{"formula": "Ba2ZnGe3", "sg": "P63/mmc", "xc": "ML-DFT-r2SCAN", "transverse sound speed [km/s]": 2.43}
{"formula": "Nb3B4", "sg": "Immm", "xc": "ML-DFT-r2SCAN", "mean phonon frequency [cm-1]": 435}
{"formula": "Ti8Nb4Rh14S25", "sg": "P-3m1", "xc": "ML-DFT-r2SCAN", "lowest plasmon [eV]": 20.9}
{"formula": "Fd-3m Lu2Ti2O7(100) on Pnma BaCu2S2(100)", "xc": "ML-r2SCAN+rVV10", "interface dipole [eV]": 0.00}
{"formula": "PtVP", "sg": "Pnma", "xc": "ML-DFT-r2SCAN", "volume [Å³ per atom]": 14.0}
{"formula": "Ba2SnSb4S10", "sg": "P42/mbc", "xc": "ML-DFT-r2SCAN", "r2SCAN gap without the coupling [eV]": 1.35}
{"formula": "MgTa2Pd9", "sg": "P4/mmm", "xc": "ML-DFT-r2SCAN", "rms Fermi velocity [×10⁵ m/s]": 3.93}
{"formula": "K2Hf(NH2)6", "sg": "R-3c", "xc": "ML-DFT-r2SCAN", "vibrational free energy (1000 K) [meV/atom]": -18}
{"formula": "Sr4As2S", "sg": "P-4", "xc": "ML-r2SCAN+rVV10", "cohesive energy [eV/atom]": 4.10}
{"formula": "Pb8RhCu2", "sg": "C2/m", "xc": "ML-r2SCAN+rVV10", "magnetisation [T]": 0.017}
{"formula": "ScCoO3", "sg": "P63/mmc", "xc": "ML-DFT-r2SCAN", "electron polaron mass [m_e]": 2.57}
{"formula": "CaInTeSe4", "sg": "P41", "xc": "ML-r2SCAN+rVV10", "predicted band gap with spin-orbit coupling [eV]": 0.47}
{"formula": "Ba2CaSiO", "sg": "P4/mmm", "xc": "ML-r2SCAN+rVV10", "states at Fermi level [per eV per atom]": 0.0220}
{"formula": "Co3O2F4", "sg": "P21/c", "xc": "ML-r2SCAN+U", "isochoric specific heat at 298 K [J/(g K)]": 0.642}
{"formula": "W3Cr2Mn", "sg": "P4/mmm", "xc": "ML-DFT-r2SCAN", "elastic constant (C12) [GPa]": 182}
{"formula": "Cs2SbF5", "sg": "Cmcm", "xc": "ML-r2SCAN+SOC", "r2SCAN gap with the coupling [eV]": 5.30}
{"formula": "Sr3Y4Ga2Ge5", "sg": "Immm", "xc": "ML-DFT-r2SCAN", "interband ε2 (0.75 eV)": 14.6}
{"formula": "Sr4Ti4Se4S7O", "sg": "C2221", "xc": "ML-DFT-r2SCAN", "reflectance (550 nm) [%]": 33.5}
{"formula": "YScCTe", "sg": "P-3m1", "xc": "ML-DFT-r2SCAN", "states at Fermi level [per eV per atom]": 0.158}
{"formula": "V4PdS12", "sg": "Im-3m", "xc": "ML-DFT-r2SCAN", "bulk over shear modulus": 2.01}
{"formula": "CaEu2O4", "sg": "C2/m", "case": "(001) facet, from the bulk band edges", "xc": "ML-DFT-r2SCAN", "electron affinity [eV]": 4.03}
{"formula": "Pt2AgAu", "sg": "R3m", "xc": "ML-DFT-r2SCAN", "reflectance (650 nm) [%]": 66.8}
{"formula": "MgCu(CO3)F2", "sg": "Pbcm", "case": "neutral magnesium monovacancy, Mg-rich", "xc": "ML-DFT-r2SCAN", "unrelaxed formation energy [eV]": 9.9}
{"formula": "Sr3Dy4VSe3N5", "sg": "Cc", "case": "300 K", "xc": "ML-DFT-r2SCAN", "lattice thermal conductivity (c) [W/(m K)]": 2.73}